Estimated by a model fitted to DFT

compound & functional & remark & work of separation [J/m²] \\
\hline
P4/mbm Mo3B2(100) on I-4 Ni3P(110) & ML-predicted r2SCAN+rVV10 & - & 4.25 \\
Gd$_{2}$Sn$_{2}$O$_{7}$ (110) on La$_{2}$Hf$_{2}$O$_{7}$ (110) & ML-predicted r2SCAN+rVV10 & - & 2.82 \\
NdMg$_{2}$ (111) on TiS$_{2}$ (0001) & ML-predicted r2SCAN+rVV10 & this method failed a lab check: work of separation & 2.45 \\
I41/amd Sn(100) on P63/mmc Cr2AlC(0001) & ML-predicted r2SCAN+rVV10 & - & 3.15 \\
NiSi$_{2}$ (111) on ThN (111) & ML-predicted r2SCAN+rVV10 & - & 3.91 \\
I4/mmm Pt2Si(100) on Fm-3m SrS(100) & ML-predicted r2SCAN+rVV10 & this method failed a lab check: work of separation & 0.97 \\
Ti$_{8}$Se$_{3}$ (001) on NaCl (110) & ML-predicted r2SCAN+rVV10 & this method failed a lab check: work of separation & 0.71 \\
Al(001) on B-ended ScB2(11−21) (aluminium diboride structure) & ML-predicted r2SCAN+rVV10 & this method has passed no lab check, and failed one on pairs that react & 2.95 \\
LaRh (111) on NbPd$_{3}$ (112) & ML-predicted r2SCAN+rVV10 & - & 2.92 \\
P63mc Ru7B3(11-20) on P63/mmc Mo2GaC(10-10) & ML-predicted r2SCAN+rVV10 & - & 3.91 \\
InS (101) on Ba$_{2}$CaWO$_{6}$ (101) & ML-predicted r2SCAN+rVV10 & - & 1.2 \\
P63/mmc BN(0001) on Pmc21 InGaN2(010) [wurtzite (10-10)] & ML-predicted r2SCAN+rVV10 & - & 0.61 \\
LaOF (101) on Cu$_{2}$S (102) & ML-predicted r2SCAN+rVV10 & - & 0.79 \\
ThO$_{2}$ (111) on Cu$_{2}$S (102) & ML-predicted r2SCAN+rVV10 & - & 0.89 \\
tugarinovite-structured MoO$_{2}$ (010) covered by Pt (111) & ML-predicted r2SCAN+rVV10 & this method has passed no lab check, and failed one on pairs that react & 0.91 \\
Pm-3n W(110) on Pm-3m Sr3BiN(110) & ML-predicted r2SCAN+rVV10 & this method failed a lab check: work of separation & 2.46 \\
PaAs (100) on Ni$_{3}$S$_{2}$ (10-11) & ML-predicted r2SCAN+rVV10 & - & 2.39 \\
Fm-3m Cu(100) on Immm Sr2PdO3(001) & ML-predicted r2SCAN+rVV10 & this method failed a lab check: work of separation & 0.9 \\
Mn$_{2}$Au (103) on NaTlO$_{2}$ (10-14) & ML-predicted r2SCAN+rVV10 & this method failed a lab check: work of separation & 2.62 \\
Fm-3m YSe(100) on Cmcm YGe3(001) & ML-predicted r2SCAN+rVV10 & - & 1.59 \\
Si-terminated A15-structured V$_{3}$Si (111) covered by Ru (0001) & ML-predicted r2SCAN+rVV10 & this method has passed no lab check, and failed one on pairs that react & 4.83 \\
Ir$_{3}$Ge$_{7}$ (110) on TmAu (110) & ML-predicted r2SCAN+rVV10 & - & 2.72 \\
Ag$_{2}$BaS$_{2}$ (0001) on MoO$_{3}$ (100) & ML-predicted r2SCAN+rVV10 & - & 0.39 \\
Ti-terminated 211 MAX-structured Ti$_{2}$SC (0001) covered by Cu (001) & ML-predicted r2SCAN+rVV10 & this method has passed no lab check, and failed one on pairs that react & 3.94 \\
Ge$_{2}$As$_{2}$Te$_{5}$ (0001) on MnS (100) & ML-predicted r2SCAN+rVV10 & - & 0.43 \\
Pbam Y4C5(100) on P6/mmm YSi2(11-20) & ML-predicted r2SCAN+rVV10 & - & 1.25 \\
scheelite-structured HfGeO$_{4}$ (001) covered by Pd (001) & ML-predicted r2SCAN+rVV10 & this method failed a lab check: a work of adhesion's change between two substrates & 0.99 \\
P6222 NbGe2(10-10) on F-43m ZnSe(110) & ML-predicted r2SCAN+rVV10 & this method failed a lab check: work of separation & 1.12 \\
Nb$_{3}$Sn (110) on CaCN$_{2}$ (01-12) & ML-predicted r2SCAN+rVV10 & this method failed a lab check: work of separation & 1.24 \\
P42/nmc ZrO2(100) on Fm-3m RbH(110) & ML-predicted r2SCAN+rVV10 & - & 0.95 \\
Pm-3m SrHg(111) on Pnnm CrB4(100) & ML-predicted r2SCAN+rVV10 & - & 2.26 \\
Nb$_{3}$Si$_{2}$ (111) on Ti$_{3}$Al (10-10) & ML-predicted r2SCAN+rVV10 & - & 4.27 \\